Estimates from a network trained on simulations for materials that may not exist

With ML-r2SCAN meta-GGA, we obtain for Ba3Mg2GaGeRh4 (P3) a formation energy of -0.52 eV/atom.
With ML-r2SCAN meta-GGA, we obtain for a film of Pt3Ga on H-terminated diamond(111) an interface energy of 0.34 J/m².